Estimates, from a fitted model

Columns: ML-estimated direct band gap [electron-volts]; ML-estimated point of fusion [K]; ML-estimated bulk modulus K [GPa]; ML-estimated band gap [eV]; ML-estimated average atomic volume [Å³ per atom]
In₀.₉AgSn₀.₁O₂ is 2.8 1510 128 2.99 14.42
InNiO₃ is 1.3 1556 187 0.77 10.42
PbTe₀.₄₉₅Au₀.₀₅₅Se₀.₃₅S₀.₁ is 0.53 1058 43.6 0.36 30.2
Cs(MnTe)₂ is 1.7 1359 20.7 1.75 32.9
Ca₆PtO₈ is 3.7 2220 120 2.78 13.38
Li₆CuSn₃Se₁₀ is 1.7 925 32.4 1.46 23.8
Cs₂AgBiBr₅.₄₉F₀.₅₁ is 2.7 807 24.1 2.28 35.0
NaGeAs is 1.1 911 38.1 0.89 23.6
Ag₃TeS₄ is 1.8 758 31.0 1.62 22.6
SmNi₂S₄ is 1.1 1431 92 0.69 17.24
GaN₀.₈Sb₀.₂ is 1.3 1580 139 1.09 14.25
Ti₁.₆₂V₀.₃₈O₃ is 0.9 2048 206 0.15 10.29
Na₃DySnO₅ is 5.0 1872 91 4.24 12.91
Lu₀.₀₁Ga₁.₉₉O₃ is 5.1 2041 186 4.95 10.40
Fe₀.₉Bi₁.₁O₃ is 2.2 1314 102 2.17 12.99
BaSi6Se3 is 1.7 1262 45.4 1.59 23.2
orthorhombic Li₂Sc₀.₂Be₀.₈Br₄ (Pnma, orthorhombic) is 4.8 680 17.0 4.76 24.4
Ag₃InS₃ is 1.6 992 45.1 1.56 21.2
Ge₀.₄₇Sn₀.₅₃O is 2.6 1084 43.9 1.58 16.22
Al₀.₁₃Ga₁.₈₇O₃ is 5.2 1875 186 5.07 10.43
Cs0.05Rb0.95Br is 6.5 937 14.0 6.99 41.2
monoclinic SrCuB₃Se₆ (Cc, monoclinic) is 2.3 1060 38.8 2.23 21.3
MnNbHO₅ is 2.4 1354 132 1.98 10.22
EuP₄HS₁₂ is 1.9 755 17.4 2.21 23.6
Rh(SiP)₃ is 1.8 1534 128 1.68 16.44
Gd₂CdO₆ is 4.7 1750 130 3.99 13.48
Cs₂AgBiBr₂.₆I₃.₄ is 2.2 806 20.5 2.07 40.1
PrBr₅Ag₂ is 3.5 750 26.6 3.04 28.1
LaPS₄ is 3.5 1345 44.4 3.56 24.1
Rb₂AgIn(IBr₂)₂ is 2.3 724 18.1 2.41 35.9
CuRhSe3Sr is 1.0 1211 56 0.92 21.8
V₂SO₆ is 2.2 1025 43.4 1.55 12.16